Machine-learning estimates for real and hypothetical materials (not first-principles results)

With ML-r²SCAN+rVV10, we obtain for RbSnAsSe$_5$ (Cmcm) a mean sound speed of 1.5 km/s.